About these data: all values are estimated by a machine-learned model of the named method and are neither calculated nor measured. Some random noise has been added.

Applied to an extra platinum atom between lattice sites attached to a vacancy decorated with one C on adjacent substitutional sites in Ge, ML-estimated HSE06 gives the interstitial binding energy (relative to the existing neutral cluster and a distant neutral interstitial, positive if bound) as about 4.49 eV.
At the ML-estimated r²SCAN level, the segregation energy (dopant energy at the best interface site minus that inside the semiconductor) for substitutional phosphorus on the Si site at the junction of lanthanum tristannide and SiGe(110) (remark: an idealized interface) is -1.30 eV.
In ML-estimated HSE06, the pairing energy (positive = bound) for neutral defects associated with Bi on O's site next to interstitial Ru in cubic Y2O3 (Ia-3) is 3.2 eV.
Turning to an interface between Hf3Ge2 and silicon(001) containing lithium at an interstitial site (remark: an idealized interface), the ML-estimated r²SCAN minimum segregation energy (interface minus semiconductor interior, at the most favourable site) amounts to about -0.04 eV.
For a Si_O-Cd_Sn pair in α-tin monoxide, the binding energy Eb (positive means attraction) for neutral pair from neutral constituents expected from ML-estimated HSE06 is about 1.1 eV.
The Eb for neutral pair from neutral constituents (energy released on pairing) obtained with ML-estimated HSE06 for the Naᵢ-Ga_Si associate in zinc-blende SiGe (ordered alloy phase) is about 1.6 eV.
Property: relaxed separation energy per unit area; system: a layer of tungsten(110) on a substrate of lanthanum scandate (100) with 4.4e14 nitrogen atoms per square centimetre sandwiched between them (remark: not checked against measurements); ML-estimated r²SCAN value: about 1.6 J m-2.
As for the Ag_i defect sitting between the magnesium (hcp) film and the SiGe(001) surface (remark: an idealized interface), the best-site segregation energy (interface minus semiconductor interior) with ML-estimated r²SCAN comes out at -2.48 eV.
